Estimates from a network trained on simulations for known or invented materials

Ba4Ga2O7 (P21/c) was studied in ML-HSE06, where its predicted band gap equals 5.02 eV.
Within ML-HSE06, O₆ScV₂ (Cm, No. 8) is found to have a predicted band gap of 2.23 eV.
Cd₅CuO₆ (C2/m, No. 12) was studied in ML-HSE06, where its predicted band gap equals 1.40 eV.
Within ML-DD-r2SCANH with spin-orbit coupling, CaO₈SrW₂ (I-4, No. 82) is found to have a predicted band gap of 7.10 eV.
ThB5C8Br5N4 (Cc) was studied in ML-DD-RSH-CAM, where its predicted band gap equals 2.61 eV.
BiSe₃Ti₃ (P6₃/m, No. 176) was studied in ML-HSE06, where its predicted band gap equals 0.00 eV.
Within ML-HSE06, As₃CdCl₁₇CsI (Cmmm, No. 65) is found to have a predicted band gap of 1.97 eV.
BO₄Ta (I-4, No. 82) was studied in ML-HSE06, where its predicted band gap equals 6.64 eV.
CeFTe (P-6m2, No. 187) was studied in ML-HSE06, where its predicted band gap equals 1.95 eV.
Within ML-HSE06, Cs3Cr(OH)6 (R-3c) is found to have a predicted band gap of 4.53 eV.
NbV2Cd6S3 (Pm) was studied in ML-HSE06, where its predicted band gap equals 0.00 eV.
K₂RaSnTe₄ (Cm, No. 8) was studied in ML-HSE06, where its predicted band gap equals 1.46 eV.
Within ML-HSE06, CaO₈P₂Th (Pmmn, No. 59) is found to have a predicted band gap of 6.95 eV.
PaUS4 (I41/amd) was studied in ML-HSE06, where its predicted band gap equals 0.39 eV.
Ca₇Mn₇O₂₂SrTi (Cm, No. 8) was studied in ML-HSE06, where its predicted band gap equals 0.00 eV.
O₅Sc₂Ti (Cmc2₁, No. 36) was studied in ML-HSE06, where its predicted band gap equals 5.07 eV.
Within ML-HSE06, Ga₂N₃Si (P6₃/mmc, No. 194) is found to have a predicted band gap of 2.57 eV.
AlO₆SrTaZn (F-43m, No. 216) was studied in an ML model of an optimally tuned hybrid with spin-orbit coupling, where its predicted band gap equals 6.08 eV.
CrP (P2₁3, No. 198) was studied in ML-HSE06, where its predicted band gap equals 0.00 eV.
Within ML-HSE06, AcBaCaGe₂O₈Sr (C2, No. 5) is found to have a predicted band gap of 3.17 eV.
Within ML-HSE06, Ag₂AsCr₃Fe₂Ge₂S₁₀ (R-3m, No. 166) is found to have a predicted band gap of 0.50 eV.
Co₆HfP₂ (P2₁, No. 4) was studied in ML-HSE06, where its predicted band gap equals 0.00 eV.
Al₃In₃O₁₀S₄Sn₂Zr₂ (I4/mmm, No. 139) was studied in ML-HSE06, where its predicted band gap equals 1.40 eV.
Within ML-HSE06, B₇BeMg₄ (P-6m2, No. 187) is found to have a predicted band gap of 0.00 eV.
GaRbSe₂ (R-3m, No. 166) was studied in ML-GW (G0W0@r2SCAN), where its predicted band gap equals 2.19 eV.
Within ML-G0W0 with spin-orbit coupling, O₅SeTl₄ (I4/m, No. 87) is found to have a predicted band gap of 1.87 eV.
Ba₄Hg₃MnO₁₆PbSn₃ (P2, No. 3) was studied in ML-HSE06, where its predicted band gap equals 0.85 eV.
Within ML-HSE06, CoLa₃Te (P6₃/m, No. 176) is found to have a predicted band gap of 0.00 eV.
Within ML-HSE06+D3, SiTe₂Tl₂ (R-3m, No. 166) is found to have a predicted band gap of 0.00 eV.
Within ML-HSE06, As₃Ca₄ (Pbam, No. 55) is found to have a predicted band gap of 1.11 eV.
GaN₄Rb₂Re (I-4, No. 82) was studied in ML-HSE06, where its predicted band gap equals 2.85 eV.
Within ML-HSE06, DySBr (Pmmn) (remark: 4f levels left out) is found to have a predicted band gap of 3.81 eV.